Estimated by a model fitted to DFT

At the surrogate r²SCAN+rVV10 level, Ni(001) on Mo-ended MoB2(0001) (rhombohedral MoB2 structure) (remark: this method has passed no lab check, and failed one on pairs that react) shows a work of separation of 5.1 J/m².
At the surrogate r²SCAN+rVV10 level, P6/mmm NbAu2(11-20) on Pm-3m ThTe(110) shows a work of separation of 2.5 J/m².
According to surrogate r²SCAN+rVV10, a MgAg(100) (Pm-3m)/CuGaSe2(110) (I-42d) junction (remark: this method failed a lab check: work of separation) has a work of separation of 1.2 J/m².
At the surrogate r²SCAN+rVV10 level, a V3Sb(111) (Pm-3n)/Tm(10-11) (P6_3/mmc) junction shows a work of separation of 3.1 J/m².
At the surrogate r²SCAN+rVV10 level, a BaO2(001) (I4/mmm)/SrAgP(0001) (P6_3/mmc) junction shows a work of separation of 0.8 J/m².
According to surrogate r²SCAN+rVV10, an AlP(110) (F-43m)/FeS2(100) (Pa-3) junction has a work of separation of 1.2 J/m².
According to surrogate r²SCAN+rVV10, an AuSn(0001) (P6_3/mmc)/NbPd3(101) (I4/mmm) junction has a work of separation of 3.4 J/m².
At the surrogate r²SCAN+rVV10 level, a LaRh(010) (Cmcm)/MnIr(110) (P4/mmm) junction shows a work of separation of 2.8 J/m².
At the surrogate r²SCAN+rVV10 level, a TiAl3(112) (I4/mmm)/Pa(101) (I4/mmm) junction shows a work of separation of 3 J/m².
At the surrogate r²SCAN+rVV10 level, Pm-3m HoTl(111) on P6/mmm ZrB2(10-11) shows a work of separation of 2.6 J/m².
At the surrogate r²SCAN+rVV10 level, a Rh(111) (Fm-3m)/SrSb2O6(11-20) (P-31m) junction (remark: this method failed a lab check: work of separation) shows a work of separation of 2.1 J/m².
According to surrogate r²SCAN+rVV10, I41/amd ThCl4(101) on Cmcm BaPdS2(110) has a work of separation of 0.3 J/m².